Properties predicted by machine learning for real and hypothetical materials:

ML-DFT-HSE06 predicts that Zn5TiS2O13 (space group Pnma) has an optical permittivity ε_opt of 3.32.